Values estimated by a neural network for materials that may not exist.

- amorphous hafnium silicate with a Be₃Hf overlayer: ML-DFT-r2SCAN (remark: a learned potential made the glass) unrelaxed work of separation 2.55 J m⁻²